# Estimates from a network trained on simulations

## Cs3La2CeO6 [C2/m]
ML-r²SCAN+U results
splitting between the top valence band and the next same-spin band: 2.217 eV